ML estimates (not calculations)

At the ML-r2SCAN+rVV10 with HSE06 band edges level, a N$_{\mathrm{Se}}$ center in Rb$_2$Se$_2$ (P-62m) (remark: further charges may be stable) shows a transition level above valence band (0/-1) of 1.9 eV.
According to ML-r2SCAN+rVV10 with HSE06 band edges, a F$_{\mathrm{i}}$ center in thallium(I) hexafluorophosphate (TlPF$_6$) (R-3m) (remark: further charges may be stable) has a transition level above valence band (0/-1) of 2.3 eV.
At the ML-hybrid DFT (HSE06) level, a N$_{\mathrm{Se}}$ center in ScSbSe$_3$ (P2$_1$/m) (remark: further charges may be stable) shows a transition level above valence band (0/-1) of 0.0 eV.
At the ML-hybrid DFT (HSE06) level, a Cl$_{\mathrm{O}}$ center in yttrium ruthenate (Y$_2$Ru$_2$O$_7$) (P2$_1$/c) (remark: further charges may be stable) shows a transition level above valence band (0/-1) of 1.7 eV.
At the ML-r2SCAN with HSE06 band edges level, a Mg$_{\mathrm{Cu}}$ center in cuprous aluminate (CuAlO$_2$) (P6$_3$/mmc) (remark: further charges may be stable) shows a transition level above valence band (0/-1) of 3.2 eV.
At the ML-hybrid DFT (HSE06) level, Al on Si's site in Cu2CdSiSe2S2 (C2) (remark: further charges may be stable) shows a transition level above valence band (0/-1) of 0.1 eV.
At the ML-hybrid DFT (HSE06) level, a Va$_{\mathrm{Fe}}$ center in Rb$_3$FeS$_3$ (P2$_1$/c) (remark: further charges may be stable) shows a transition level above valence band (0/-1) of 1.5 eV.
According to ML-DD-RSH-CAM, K on Ba's site in BaF2 (Fm-3m) (remark: further charges may be stable) has a transition level above valence band (0/-1) of 3.7 eV.